Machine-learning estimates:

## cadmium germanium phosphide [P-42c], vacancy on the Cd sublattice
an ML model of the study of a defect (r2SCAN, against HSE06's band edges) results
remark: further charges may be stable
ΔE_f of the defect at midgap under optimal growth conditions for its formation: 1.7 eV